Values estimated by a neural network for materials that may not exist.

Ga(010)/In2O3(11−20) (corundum structure) by ML-r2SCAN+rVV10 with HSE06 band edges => electron barrier -0.7 eV
TaPd2Se3 (space group P21/m) by ML-HSE06 => estimated band gap 0.0 eV
La3SbO3 (space group C2/m, No. 12), tin substitutional on antimony by ML-DD-RSH-CAM (remark: further charges may be stable) => transition level above valence band (0/-1) 0.2 eV
SmCuO3 (space group Pnma, No. 62) by ML-r2SCAN and HSE06 => static dielectric constant 15
Ge7Sb2F20 (space group P-1, No. 2) by ML-r2SCAN+rVV10 => formation energy -2.3 eV/atom
crystalline V3ZrC4 on amorphous ZrO2 with 4.5 O/nm² between them by ML-r2SCAN (remark: a learned potential made the glass) => unrelaxed work of separation 3.8 J/m²
Li2Te (lithium telluride) (space group P4/nmm, No. 129), tellurium on the lithium site by ML-r2SCAN with HSE06 band edges (remark: further charges may be stable) => transition level above valence band (+1/0) 1.1 eV
1L MoSi2N4 supported on Al(100) by ML-r2SCAN+rVV10 with HSE06 band edges (remark: this method failed a lab check) => electron barrier 0.6 eV
Sr4CuSn8 (space group Pmma, No. 51) by ML-r2SCAN, quasi-harmonic to first order => mean linear thermal expansion at 300 K by r2SCAN 19 10⁻⁶/K
Co3Nb gate electrode on a-SiO2 by ML-r2SCAN (remark: a learned potential made the glass) => unrelaxed work of separation 1.4 J/m²
LiY7Ir16O48 (space group P31m, No. 157) by ML-r2SCAN => formation energy -1.6 eV/atom
TlMg2OsO6 (space group P1, No. 1) by ML-HSE06 => formation energy -1.6 eV/atom
KRb4NbO5 (space group P-1, No. 2), oxygen-site vacancy by ML-r2SCAN with HSE06 band edges (remark: further charges may be stable) => transition level above valence band (+1/0) 3.0 eV
interface of SiGe (96.875% Ge) with SiGe (21.875% Ge), pseudomorphic on Ge(110) by ML-HSE06+SOC (remark: this method failed a lab check) => hole barrier from the first layer into the second 0.4 eV
LiPO3 (space group Pnma) by ML-r2SCAN => mean electron effective mass 0.6 m_e
Hf2Pd4Au3 (space group C2/m, No. 12), diffusion of interstitial gold, path: the easiest by ML-r2SCAN on a learned potential's paths => migration barrier 0.4 eV
CuPtRh2Se6 (space group Cmmm, No. 65) by ML-r2SCAN => shear modulus 31 GPa
CoRh5Ga4(001) surface (space group P4/mmm, No. 123) by ML-RPBE => adsorption energy of H by RPBE -0.3 eV
a-Al-H-N-C (30 at.% H, 14 at.% N and 9 at.% C, balance Al, density 2.484 g/cm³) by ML-r2SCAN (remark: a learned potential made the glass) => static dielectric constant 11
C17H11NO4 (space group P-1, No. 2) by ML-r2SCAN+rVV10 => hole mass 8 m_e
ordered Si0.5Ge1.5Te1.75Se3.25 (space group R3, No. 146), oxygen substitutional on tellurium by ML-r2SCAN+rVV10 with HSE06 band edges (remark: further charges may be stable) => transition level above valence band (+1/0) 0.2 eV
cubic TaN(100) with a tetragonal MgF2(101) overlayer by ML-r2SCAN+rVV10 (remark: this method failed a lab check) => work of separation 1.2 J/m²
Sr2BeCrN4 (space group P-1, No. 2) by ML-HSE06 => electronic permittivity 5.5
Gd3Ru (space group Pnma), (100) surface by ML-r2SCAN => work function 2.8 eV